Machine-learning estimates for materials that may not exist (not simulated directly)

| formula | theory | remark | hole barrier from the first layer into the second [eV] |
|---|---|---|---|
| In₀.₃₇₅Ga₀.₆₂₅As₀.₄₃₇₅Sb₀.₅₆₂₅/In₀.₆₂₅Al₀.₃₇₅As₀.₄₃₇₅P₀.₅₆₂₅ heterojunction on a (001) AlAs₀.₁₂₅Sb₀.₈₇₅ substrate | ML-HSE06+SOC | this method failed a lab check | 0.58 |
| In0.75Ga0.25As/Al0.375Ga0.625Sb on Zn0.625Cd0.375Se(001) | ML-HSE06+SOC | this method failed a lab check | -0.67 |
| In₀.₃₁₂₅Al₀.₆₂₅Ga₀.₀₆₂₅As/In₀.₈₁₂₅Al₀.₁₈₇₅As₀.₇₅P₀.₂₅ heterojunction on a (001) GaAs substrate | ML-HSE06+SOC | this method failed a lab check | -0.24 |
| Si0.90625Ge0.09375/Si0.9375Ge0.0625 on Ge(110) | ML-HSE06+SOC | this method failed a lab check | 0.01 |
| InₓGa₁₋ₓAs (x = 0.4375)/In₀.₁₂₅Al₀.₈₁₂₅Ga₀.₀₆₂₅As₀.₅₆₂₅Sb₀.₄₃₇₅ heterojunction on a (001) InP substrate | ML-HSE06+SOC | this method failed a lab check | -0.01 |
| AlAs0.5625P0.4375/In0.375Al0.625As on InP(110) | ML-HSE06+SOC | this method failed a lab check | -0.21 |
| GaAs0.625P0.375/GaAs0.9375Sb0.0625 on Al0.1875Ga0.8125P(110) | ML-HSE06+SOC | this method failed a lab check | -0.39 |
| AlₓGa₁₋ₓAs (x = 0.25)/In₀.₄₃₇₅Ga₀.₅₆₂₅As₀.₉₃₇₅P₀.₀₆₂₅ heterojunction on a (001) Al₀.₅Ga₀.₅As substrate | ML-HSE06+SOC | this method failed a lab check | -0.27 |
| GaAs₁₋ₓPₓ (x = 0.6875)/GaAs₁₋ₓPₓ (x = 0.8125) heterojunction on a (110) Hg₀.₃₁₂₅Mg₀.₆₈₇₅Se substrate | ML-HSE06+SOC | this method failed a lab check | 0.03 |
| InₓGa₁₋ₓAs (x = 0.75)/GaAs heterojunction on a (110) Ge substrate | ML-HSE06+SOC | this method failed a lab check | 0.34 |
| InₓGa₁₋ₓP (x = 0.5625)/In₀.₁₈₇₅Al₀.₈₁₂₅As₀.₄₃₇₅P₀.₅₆₂₅ heterojunction on a (110) AlAs₀.₆₂₅P₀.₃₇₅ substrate | ML-HSE06+SOC | this method failed a lab check | 0.28 |
| GaN/In₀.₀₆₂₅Al₀.₈₇₅Ga₀.₀₆₂₅N heterojunction on a (0001) In₀.₀₆₂₅Al₀.₉₃₇₅N substrate | ML-HSE06+SOC | this method failed a lab check | 0.65 |
| InₓGa₁₋ₓAs (x = 0.5)/Al₀.₅₆₂₅Ga₀.₄₃₇₅As₀.₄₃₇₅Sb₀.₅₆₂₅ heterojunction on a (001) InP substrate | ML-HSE06+SOC | this method failed a lab check | -0.21 |
| InₓGa₁₋ₓAs (x = 0.0625)/AlAs₁₋ₓSbₓ (x = 0.625) heterojunction on a (001) In₀.₂₅Al₀.₇₅Sb substrate | ML-HSE06+SOC | this method failed a lab check | 0.30 |
| Si0.625Ge0.375/In0.5Al0.5As on Ge(110) | ML-HSE06+SOC | this method failed a lab check | 0.22 |
| GaSb/InAs0.3125P0.6875 on Hg0.6875Zn0.3125Se(001) | ML-HSE06+SOC | this method failed a lab check | 0.90 |
| GaAs₁₋ₓSbₓ (x = 0.75)/InₓAl₁₋ₓAs (x = 0.4375) heterojunction on a (001) GaAs₀.₃₁₂₅P₀.₆₈₇₅ substrate | ML-HSE06+SOC | this method failed a lab check | 1.14 |
| InₓAl₁₋ₓAs (x = 0.6875)/InₓGa₁₋ₓAs (x = 0.8125) heterojunction on a (110) InAs substrate | ML-HSE06+SOC | this method failed a lab check | -0.11 |
| In₀.₁₈₇₅Al₀.₈₁₂₅As₀.₆₈₇₅P₀.₃₁₂₅/Si heterojunction on a (001) InP substrate | ML-HSE06+SOC | this method failed a lab check | -0.43 |
| In0.6875Al0.0625Ga0.25As/In0.75Ga0.25As on InAs(001) | ML-HSE06+SOC | this method failed a lab check | -0.01 |
| GaAs₁₋ₓPₓ (x = 0.875)/Al₀.₂₅Ga₀.₇₅As₀.₈₁₂₅P₀.₁₈₇₅ heterojunction on a (001) GaAs substrate | ML-HSE06+SOC | this method failed a lab check | -0.03 |
| Si₁₋ₓGeₓ (x = 0.8125)/Si₁₋ₓGeₓ (x = 0.28125) heterojunction on a (001) Si₀.₇₅Ge₀.₂₅ substrate | ML-HSE06+SOC | this method failed a lab check | 0.56 |
| In0.25Ga0.75P/In0.1875Al0.8125P on AlP0.9375Sb0.0625(001) | ML-HSE06+SOC | this method failed a lab check | 0.48 |
| AlP/AlAs₁₋ₓPₓ (x = 0.0625) heterojunction on a (001) InAs substrate | ML-HSE06+SOC | this method failed a lab check | -0.16 |